Estimates from a network trained on simulations for possibly hypothetical materials (not simulated directly).

Calculations on Rb3NaU2Te6 [C2/m] with ML-r2SCAN+rVV10 yield a total magnetic moment per atom of 0.28 μB per atom.
With ML-r²SCAN, we obtain for Ta₂Mn₂AlZn₁₀Rh₄ [No. 35] a single-crystal elastic constant C11 of 249 GPa.
With ML-r²SCAN, we obtain for amorphous Fe69Li14La17 (remark: a learned potential made the glass) an average bond length of 2.84 Å.
With ML-r²SCAN, we obtain for UNi2Si2 [I4/mmm] a density of states at the Fermi level of 0.7 per eV per atom.